Formula, Space group, Method, Intraband plasma frequency [eV]
hexagonal Mo4GaGeC2, P-6m2, ML-r²SCAN, 4.88